CH$_{7}$CuN$_{9}$ in C2/c, neutral Cu vacancy defect, Cu-rich regime
functional: ML-r2SCAN+rVV10
defect formation energy: 2.26 eV